# Learned estimates of DFT results (not simulated directly)

Formula	Symmetry	System	Method	Remark	Result
glassy Zn0.7W0.3Ox	-	-	ML-r²SCAN	a learned potential made the glass	ε(0) 13
ordered Hf0.5Zr0.5Se0.5S2.5	Pm	-	ML-r2SCAN+rVV10 and HSE06	-	high-frequency dielectric constant 7.0
Er2Si2O7	P21/m	-	ML-r²SCAN	-	me* 0.5 m_0
Fr3GeS3	C2/m	-	ML-r2SCAN and r2SCAN+rVV10	-	static k value 9
B14H14BrFO4	P21	-	ML-r2SCAN+rVV10	-	me* 7 m_0
beta-Ca	-	isolated Ag solute atom	ML-r²SCAN	-	enthalpy of solution from the pure element 0.1 eV
ScAsO4	I41/amd	interstitial Cl, in the growth that favours it most	ML-r2SCAN with HSE06 band edges	further charges may be stable	formation energy for EF in the middle of the band gap 5.4 eV
glassy Ge–Te–Se (14 at.% Ge, 29 at.% Te and 57 at.% Se)	-	-	ML-r2SCAN with HSE06's shift	a learned potential made the glass; this method failed a lab check	predicted E_Tauc 1.1 eV
In0.625Ga0.375Sb/Al0.4375Ga0.5625Sb on InAs(001)	-	-	ML-HSE06+SOC	this method failed a lab check	barrier height for electrons going from In0.625Ga0.375Sb to Al0.4375Ga0.5625Sb 0.5 eV
glassy Si-Ta-O-N (cation ratio Si:Ta = 98:2, N/(N+O) = 0.25)	-	-	ML-r²SCAN	a learned potential made the glass	formation energy -2.3 eV atom⁻¹
MgAu4Cd2	I4/mmm	-	ML-r²SCAN	-	intrinsic resistivity at 300 K 9 μΩ cm
Nb3B2	P4/mbm	(201) surface	an ML model of the study of adsorption in HSE06+D4 (starting from r2SCAN's structures)	-	ΔE_ads of H (HSE06-D4) -1.3 eV